crystal	space group	theory	estimated bandgap energy [eV]
Pd2NiGa	Fmmm	ML-HSE06	0.00